Estimates for ideal, clean interfaces

[ML-predicted r²SCAN+rVV10] monoclinic As₂Te₃(100) deposited on orthorhombic CaZrO₃(010): work of separation (WoS) = 0.33 J/m²
[ML-predicted r²SCAN+rVV10] Ti(0001) deposited on MgSiN₂(100) (remark: this method failed its lab check): interfacial cleavage energy = 3.04 J/m²
[ML-predicted r²SCAN+rVV10] Ag(001) deposited on rock salt-structured TaN(001) (remark: this method has passed no lab check, and failed one on pairs that react): interfacial cleavage energy = 1.75 J/m²
[ML-predicted r²SCAN+rVV10] tetragonal CdAs₂(100) deposited on tetragonal Ca₄As₂O(101): work of separation (WoS) = 1.38 J/m²
[ML-predicted r²SCAN+rVV10] Cmcm ZrSi2(001) on Fm-3m Xe(110) (remark: this method failed a lab check: work of separation): work of separation (WoS) = 0.19 J/m²
[ML-predicted r²SCAN+rVV10] orthorhombic MoO₃(100) deposited on tetragonal CuBSe₂(101): work of separation (WoS) = 0.55 J/m²
[ML-predicted r²SCAN+rVV10] Fm-3m LaS(100) on Pm-3m MgPd(100): work of separation (WoS) = 2.1 J/m²
[ML-predicted r²SCAN+rVV10] cubic BaMoO₃(110) deposited on cubic AuZn(111): work of separation (WoS) = 1.22 J/m²
[ML-predicted r²SCAN+rVV10] rhombohedral Cs₂O(0001) deposited on tetragonal Bi₂O₂Se(101): work of separation (WoS) = 0.37 J/m²
[ML-predicted r²SCAN+rVV10] tetragonal Mo₂B(101) deposited on tetragonal BaCu₂O₂(001) (remark: this method failed a lab check: work of separation): work of separation (WoS) = 2.39 J/m²
[ML-predicted r²SCAN+rVV10] tetragonal Ta₂B(211) deposited on cubic Ag(110): work of separation (WoS) = 2.64 J/m²
[ML-predicted r²SCAN+rVV10] orthorhombic BaAg₂(121) deposited on cubic Cu(111): work of separation (WoS) = 1.94 J/m²
[ML-predicted r²SCAN+rVV10] tetragonal FePt(100) deposited on orthorhombic NdGaO₃(001) (remark: this method failed a lab check: work of separation): work of separation (WoS) = 2.01 J/m²
[ML-predicted r²SCAN+rVV10] cubic AuZn(110) deposited on cubic FeSi(110) (remark: this method failed a lab check: work of separation): work of separation (WoS) = 2.77 J/m²
[ML-predicted r²SCAN+rVV10] cubic Nb₃Pt(111) deposited on monoclinic TaSb₂(101̄): work of separation (WoS) = 2.74 J/m²
[ML-predicted r²SCAN+rVV10] tetragonal Mo₂B(101) deposited on rhombohedral Sr₃P₂O₈(011̄2) (remark: this method failed a lab check: work of separation): work of separation (WoS) = 1.36 J/m²